# A fitted model's guesses for materials that may not exist

amorphous SiO2/HfO2 stack with a layer of tin oxide at a cation areal density of 3.6×10¹⁴ cm⁻²
functional: ML-r2SCAN
remark: a learned potential made the glass; this method failed a lab check; the HfO2 is largely crystalline
threshold shift: -0.016 V

amorphous SiO2/HfO2 with an oxide layer of 50% Sn and 50% Pr
functional: ML-r2SCAN
remark: a learned potential made the glass; this method failed a lab check; the HfO2 is largely crystalline
threshold shift: -0.337 V

(La,Ra)O_x-inserted amorphous SiO2/HfO2 (inserted cations: 75% La, 25% Ra)
functional: ML-r2SCAN
remark: a learned potential made the glass; this method failed a lab check; the HfO2 is largely crystalline
threshold shift: -0.808 V

(In,Rb)O_x-inserted amorphous SiO2/HfO2 (inserted cations: 50% In, 50% Rb)
functional: ML-r2SCAN
remark: a learned potential made the glass; this method failed a lab check; the HfO2 is largely crystalline
threshold shift: -1.204 V